Neural-network predictions for real and hypothetical materials (not simulated directly).

Within ML-r2SCAN+rVV10, NbSbF10 in P-1 is found to have an effective mass of a hole (m*_h) of 31.3 m₀. Within ML-DFT-PBEsol, TbCu4Al8 in I4/mmm is found to have a shear modulus μ of 72 GPa. Within ML-DFT-r2SCAN, Li2Hf3Mg6Te5N4 in Cmmm is found to have an intrinsic resistivity at 300 K of 54 μΩ·cm. SmY4MnN6 in Pmmn was studied in ML-r2SCAN, averaged at 300 K, over all directions, where its avg. m_h* equals 1.51 m₀.